Estimated by a model fitted to DFT

c-Si, Cl on Si's site next to interstitial Fe / ML-estimated HSE06 / charge-neutral pair binding energy: 1.17 eV
zinc-blende ZnSe, N on the Se site beside a C atom occupying a Zn site / ML-predicted HSE06 / binding energy (positive if they attract) (C_Zn(0) + N_Se(-1) → C_Zn–N_Se(-1)): 0.84 eV
cubic CeO2, Ge in place of one Ce atom beside Al substituting for Ce / surrogate HSE06 / neutral-state association energy: 0.5 eV
4H-SiC, interstitial K next to interstitial N / ML-predicted HSE06 / binding energy of the neutral pair: 2.42 eV
HfZrO4 in Pc, single Li atom replacing Hf adjacent to Zn at a site normally held by Zr, an ordered alloy / estimated HSE06 / neutral complex dissociation energy: 1.29 eV
monoclinic ZrO2, Ba on Zr's site next to F on O's site / surrogate HSE06 / association energy for Ba_Zr(0) + F_O(+1) → Ba_Zr–F_O(+1): 0.61 eV
rock-salt MgO, B on Mg's site next to interstitial Cr / surrogate HSE06 / binding energy (positive if they attract) (Fermi level at the valence band's top): 0.13 eV
polar orthorhombic HfO2, nearest-neighbor pair of W at a Hf site and Lu substituting for Hf / ML-predicted HSE06 / energy lowering upon pairing, Lu_Hf(-1) + W_Hf(+2) → Lu_Hf–W_Hf(+1): 0.47 eV
β-Si3N4, vacancy of Si next to interstitial Be / estimated HSE06 / binding energy (positive if they attract) (v_Si(-2) + Be_i(+2) → v_Si–Be_i(0)): 5.02 eV
α-GaN, Mn_Ga-Sr_Ga complex / ML-HSE06 / pair binding energy (Mn_Ga(+1) + Sr_Ga(0) → Mn_Ga–Sr_Ga(+1)): 1.13 eV
wurtzite AlN, one Al atom in an interstitial position with one B atom in place of a host Al atom as its nearest neighbour / ML-estimated HSE06 / binding energy at E_F = the valence band's top: 1.55 eV
sapphire (Al2O3), La occupying one Al site in the first coordination shell of the Te-on-O substitution / ML-estimated HSE06 / binding energy (positive if they attract) (La_Al(+1) + Te_O(+4) → La_Al–Te_O(+5)): 1.15 eV